Estimated by a model fitted to DFT

Crystal	Symmetry	Case	Functional	Remark	Result
4H-carborundum	P6₃mc, #186	Sc on the Si site neighboring Mg on the C site	estimated HSE	shallow levels aren't counted	transition level above valence band (+3/+2) 0.13 eV
monoclinic hafnium(IV) oxide	P2₁/c, #14	N interstitial neighboring a vacant O site	estimated HSE	shallow levels aren't counted	transition level above valence band (-1/-3) 5.23 eV
α-Al2O3	R-3c	Zn on Al's site next to interstitial Co	ML-HSE	shallow levels aren't counted	transition level above valence band (+2/+1) 1.32 eV
alpha-quartz silicon(IV) oxide	P3₂21, #154	Li interstitial neighboring Li on the Si site	ML-predicted HSE	shallow levels aren't counted	transition level above valence band (-1/-2) 3.83 eV